Neural-network predictions for possibly hypothetical materials (not first-principles results):

Ru5Sn3 (space group No. 193) by ML-DFT (r2SCAN) => lowest plasma frequency 2.0 eV
CoPd6Au (space group P4/mmm) by ML-DFT (r2SCAN) => lowest plasma frequency 5.3 eV